Estimates from a network trained on simulations for possibly hypothetical materials (not calculations)

We ran ML-r²SCAN+rVV10 on an In(101)/SrF₂(110) (fluorite structure) stack (remark: this method failed a lab check) and found that its ideal work of separation (W_sep) is 0.38 J/m2.
When an Os(0001)/Sc-terminated ScB₂(11−21) (aluminium diboride structure) stack is calculated with ML-r²SCAN+rVV10 (remark: this method failed a lab check), the ideal work of separation (W_sep) is 3.17 J/m2.
We ran ML-r²SCAN+rVV10 on Cd(0001) on MoO2(010) (tugarinovite structure) (remark: this method failed a lab check) and found that its ideal work of separation (W_sep) is 0.62 J/m2.
We ran ML-r²SCAN+rVV10 on a Ca(111)/NiSi₂(111) (fluorite structure) stack (remark: this method failed a lab check) and found that its ideal work of separation (W_sep) is 2.35 J/m2.
When a Ga(010)/LaGaO₃(120) (orthorhombic perovskite structure) stack is calculated with ML-r²SCAN+rVV10 (remark: this method failed a lab check), the ideal work of separation (W_sep) is 1.10 J/m2.
We ran ML-r²SCAN+rVV10 on CuPd(110) on MoSi2(001) (molybdenum disilicide structure) (remark: this method failed a lab check) and found that its ideal work of separation (W_sep) is 3.89 J/m2.
We ran ML-r²SCAN+rVV10 on a K(110)/NiSi(011) (MnP structure) stack (remark: this method failed a lab check) and found that its ideal work of separation (W_sep) is 1.35 J/m2.
We ran ML-r²SCAN+rVV10 on an AgMg(110)/Ta-terminated TaN(10−12) (tungsten carbide structure) stack (remark: this method failed a lab check) and found that its ideal work of separation (W_sep) is 2.69 J/m2.
When a Mg(0001)/TaSi₂(11−21) (C40 structure) stack is calculated with ML-r²SCAN+rVV10 (remark: this method failed a lab check), the ideal work of separation (W_sep) is 2.00 J/m2.
We ran ML-r²SCAN+rVV10 on Ir(111) on Ni2Si(210) (Co2Si structure) (remark: this method failed a lab check) and found that its ideal work of separation (W_sep) is 4.50 J/m2.
When a Li(110)/IrO₂(110) (rutile structure) stack is calculated with ML-r²SCAN+rVV10 (remark: this method failed a lab check), the ideal work of separation (W_sep) is 3.87 J/m2.
We ran ML-r²SCAN+rVV10 on a Pt(001)/TiAl-terminated Ti₃AlN(001) (antiperovskite structure) stack (remark: this method failed a lab check) and found that its ideal work of separation (W_sep) is 5.42 J/m2.
We ran ML-r²SCAN+rVV10 on CuAu(101) on MgF2(110) (rutile structure) (remark: this method failed a lab check) and found that its ideal work of separation (W_sep) is 0.53 J/m2.
When a Zn(0001)/SiO₂(101) (α-cristobalite structure) stack is calculated with ML-r²SCAN+rVV10 (remark: this method failed a lab check), the ideal work of separation (W_sep) is 0.25 J/m2.
When Al3Sc(111) on Y2SiO5(−111) (X2 oxyorthosilicate structure) is calculated with ML-r²SCAN+rVV10 (remark: this method failed a lab check), the ideal work of separation (W_sep) is 1.12 J/m2.
When a Co(0001)/MoB(112) (α-MoB structure) stack is calculated with ML-r²SCAN+rVV10 (remark: this method failed a lab check), the ideal work of separation (W_sep) is 4.38 J/m2.
When a W(110)/LaAlO₃(10−14) (rhombohedral perovskite structure) stack is calculated with ML-r²SCAN+rVV10 (remark: this method failed a lab check), the ideal work of separation (W_sep) is 1.86 J/m2.
We ran ML-r²SCAN+rVV10 on an Au(001)/ScPO₄(100) (zircon structure) stack (remark: this method failed a lab check) and found that its ideal work of separation (W_sep) is 0.55 J/m2.
We ran ML-r²SCAN+rVV10 on a NiAl(110)/SrMoO₃(110) (cubic perovskite structure) stack (remark: this method failed a lab check) and found that its ideal work of separation (W_sep) is 1.72 J/m2.
We ran ML-r²SCAN+rVV10 on TiAl(101) on BiOCl(001) (matlockite structure) (remark: this method failed a lab check) and found that its ideal work of separation (W_sep) is 0.50 J/m2.
When a Ca(111)/MgWO₄(010) (wolframite structure) stack is calculated with ML-r²SCAN+rVV10 (remark: this method failed a lab check), the ideal work of separation (W_sep) is 1.39 J/m2.
We ran ML-r²SCAN+rVV10 on a Cd(0001)/HfGeO₄(112) (scheelite structure) stack (remark: this method failed a lab check) and found that its ideal work of separation (W_sep) is 1.16 J/m2.
When a TiN(001)/B₂O₃(01−11) (trigonal boria structure) stack is calculated with ML-r²SCAN+rVV10 (remark: this method failed a lab check), the ideal work of separation (W_sep) is 0.40 J/m2.
When a Cu(111)/B-terminated YB₂(0001) (aluminium diboride structure) stack is calculated with ML-r²SCAN+rVV10 (remark: this method failed a lab check), the ideal work of separation (W_sep) is 4.26 J/m2.